Ta4SbAs3O20 [Pmn21] | ML-r2SCAN shifted to the HSE06 gap | refractive index nc at 589 nm: 1.93
Yb₂Pb₂SmCu₃O₈ [P4/mmm, no. 123] | ML-r2SCAN shifted to the HSE06 gap | refractive index nc at 589 nm: 2.60
Li₂MgTa₆Cl₁₈ [R3̄, no. 148] | ML-r2SCAN shifted to the HSE06 gap | refractive index nc at 589 nm: 2.30
BaSrAg₂S₁₁ [R3, no. 146] | ML-r2SCAN shifted to the HSE06 gap | refractive index nc at 589 nm: 2.52